Read every value below as a machine-learned estimate of what the stated method would give, not as a calculation or measurement. Some random noise has been added.

Next is an Au–Mn defect pair (Au_Cu–Mn_i) in cuprite cuprous oxide, where surrogate HSE06 puts the binding energy of the complex (energy released on pairing) for neutral pair from neutral constituents at 1.3 eV.
The short answer is that the surrogate HSE06 Eb for neutral pair from neutral constituents (energy cost of separating the pair) for Te on the Sb site adjacent to a F interstitial defect in gallium antimonide-I is about 1.4 eV.
For a layer of Cu(001) on a substrate of α-cristobalite-type SiO2(101) with 6.1e14 atoms/cm² of hydrogen sandwiched between them (remark: not checked against measurements), the separation energy per unit area (after relaxation, impurity kept on the side that minimizes the energy) expected from surrogate r2SCAN is about 0.04 J m-2.
In the surrogate r2SCAN description of iron at an interstitial site where Rh2Sb (relaxed from COD 7222905) meets Si(001) (remark: an idealized interface), the segregation energy (negative when the best interface site is more stable than a site inside the semiconductor) is about -1.5 eV.
Property: binding energy (positive if they attract) (between neutral defects); system: the strontium–platinum complex (Sr_Hf–Pt_i) in HfSiO4 (I41/amd, tetragonal); surrogate HSE06 value: 6.6 eV.
The surrogate r2SCAN prediction for the interfacial segregation energy of a single oxygen interstitial at the junction of Hf0.6Mg0.4O1.6 and Si(001) (remark: an idealized interface; a learned potential made the glass) is about -1.52 eV.
The value we adopt for the surrogate r2SCAN segregation energy (negative when the best interface site is more stable than a site inside the semiconductor) of substitutional zinc at the boundary between Si(111) and a film of LaB6 (remark: an idealized interface) is -1.21 eV.
With exchange and correlation described by surrogate HSE06, the binding energy (positive if they attract) (between neutral defects) for interstitial vanadium paired with Au replacing In in CuAu-I ordered In0.5Ga0.5As (P-4m2, #115, ordered alloy structure) is 1.8 eV.
In the surrogate HSE06 description of interstitial Na next to interstitial W in zinc-blende ZnSe (F-43m), the Eb (> 0 is attractive) for neutral pair from neutral constituents is about 0.3 eV.
This section concerns chromium at an interstitial site trapped by the C3V complex in silicon, whose neutral-interstitial binding energy in surrogate HSE06 is 3.0 eV.
Density functional theory with surrogate r2SCAN puts the segregation energy per dopant atom for interstitial platinum located at the Ge(001)/LaGe boundary (remark: an idealized interface) at about -3.1 eV.
Evaluating the work of separation (relaxed separated slabs minus the joined interface, per unit area, with the impurity on its preferred side) for Ni2Si(210) covered first with zirconium at a coverage of 0.75 ML and then with Au(111) (remark: not checked against measurements) with surrogate r2SCAN gives about 3.57 J m-2.
